Rough figures, taken from calculations and perturbed at random

Q: What does approximate DFT-HSE06 give for an Al–Be defect pair (Al(C)–Be(C)) in diamond (carbon)?
A: The (0/+1) donor level below the conduction band is 5.15 eV.